{"formula": "NASICON-type KZP", "xc": "ML-r2SCAN", "largest phonon band gap [cm^-1]": 338}
{"formula": "orthorhombic CrRh2Ir", "sg": "Ama2", "xc": "ML-r2SCAN", "solar-weighted absorptance of an optically thick sample [%]": 30.6}
{"formula": "tetragonal TiAlN2(001) [rock salt (100)]/trigonal HfTe2(0001) junction", "xc": "ML-r2SCAN+rVV10", "ΔΦ (film relative to the substrate) [eV]": -3.01}
{"formula": "Li4O(O2)", "sg": "Fddd", "xc": "ML-r2SCAN shifted to the HSE06 gap", "n at 589 nm": 1.66}
{"formula": "a-P17.4Ta6.6Ga4.5Hf1.5O69.9", "xc": "ML-r2SCAN with HSE06's shift", "remark": "a learned potential made the glass; this method failed a lab check", "refractive index n at λ = 633 nm": 1.703}
{"formula": "HoTiZn2Co7Ge2", "sg": "Cmc21", "xc": "ML-r2SCAN", "bulk-to-shear modulus ratio": 2.09}
{"formula": "Sr6Y2Ga4O15", "sg": "P41", "xc": "ML-HSE06", "R (below Eg)": 0.086}
{"formula": "monoclinic Pd2Cu6Bi", "sg": "C2/m", "xc": "ML-r2SCAN", "smallest eigenvalue of the unscreened plasma frequency tensor [eV]": 4.71}